Wherever a method is named below, the value is a machine-learned estimate of what it would give, not a calculation or measurement. Some random noise has been added.

Entry for an extra hafnium atom between lattice sites at the interface between ScSi and SiGe(110) (remark: an idealized interface): ML-r2SCAN meta-GGA interface segregation energy (lowest-energy interface site minus semiconductor bulk site) = about -2.90 eV.
As for one molybdenum atom in an interstitial position at the boundary between Si(100) and a film of a-Hf₀.₅Zr₀.₅O₁.₄₅N₀.₃₆ (remark: an idealized interface; a learned potential made the glass), the segregation energy (minimum dopant energy over interface sites minus its energy within the semiconductor) with ML-r2SCAN meta-GGA comes out at 0.0 eV.
If ML-r2SCAN meta-GGA is used for a single magnesium atom replacing Ge at the interface of Ge(110) with an overlayer of Sc (hcp) (remark: an idealized interface), the resulting interface segregation energy is about -1.4 eV.
What does ML-r2SCAN meta-GGA give for the interface segregation energy (lowest-energy interface site minus semiconductor bulk site) of boron occupying one Si site at the interface between Ni₅Ga₃ and Si(111) (remark: an idealized interface)? 0.0 eV.
The short answer is that the ML-r2SCAN meta-GGA segregation energy (best interface site versus semiconductor bulk, negative values favour pile-up) for an interface between Au₃Cu and Si(100) containing an interstitial chromium atom (remark: an idealized interface) is -0.76 eV.
Note that the ML-r2SCAN meta-GGA segregation energy (dopant energy at the best interface site minus that inside the semiconductor) for molybdenum at an interstitial site at an interface site in the CoSi/Si(110) stack (remark: an idealized interface) is -2.3 eV.
Applied to interstitial silver sitting between the PdGe (MnP type) film and the Si(100) surface (remark: an idealized interface), ML-r2SCAN meta-GGA gives the interfacial segregation energy as -2.4 eV.
At the ML-r2SCAN meta-GGA level, the segregation energy per dopant atom for an extra niobium atom between lattice sites placed at the ZrSi-on-Si(110) interface (remark: an idealized interface) is -2.2 eV.
System: the manganese interstitial located at the Ge(100)/TaCr₂ boundary (remark: an idealized interface); functional: ML-r2SCAN meta-GGA; bulk-to-interface transfer energy (dopant energy at the best interface site minus that in the semiconductor): -2.5 eV.
For the segregation energy of a substitutional selenium atom in the interfacial region of ScRh₃/Si(110) (remark: an idealized interface), ML-r2SCAN meta-GGA yields -2.6 eV.
